Estimates, from a fitted model

# ML-estimated Debye temperature [K]; ML-estimated Young's modulus [GPa]; ML-estimated compression modulus [gigapascals]
CaFe<sub>2</sub>As<sub>1.94</sub>P<sub>0.06</sub>: 253, 70, 64
CaIn<sub>3</sub>: 199, 52, 43
AsGa<sub>4</sub>Ni (Cmcm): 302, 110, 80
Al<sub>3</sub>RuY: 413, 174, 110
Y<sub>0.36</sub>Zr<sub>0.64</sub>Fe<sub>2</sub>: 391, 159, 120
Ba<sub>0.85</sub>Ir<sub>3.88</sub>Rh<sub>0.12</sub>As<sub>12</sub>: 309, 180, 140
CeSi<sub>2</sub>Ti<sub>2</sub>: 393, 154, 100
Co<sub>6</sub>LuNi<sub>9</sub>Pt<sub>2</sub>Sb<sub>2</sub>: 311, 176, 180
HfPbSe<sub>2</sub> (P-6m2): 152, 54, 57
BaAl9Pt2: 371, 138, 90
Hg<sub>3</sub>MgS<sub>7</sub>Sc<sub>2</sub>: 215, 59, 57
CsO<sub>12</sub>Ta<sub>3</sub>Te<sub>2</sub>: 303, 113, 76
Al<sub>2</sub>Ga<sub>2</sub>La (P-3m1): 327, 104, 76
MnO<sub>2</sub>P<sub>2</sub>Sr<sub>2</sub>Zn<sub>2</sub>: 290, 116, 71
Ce<sub>2</sub>Pt<sub>3</sub>Si<sub>5</sub>: 319, 180, 140
LiCdAs: 299, 81, 52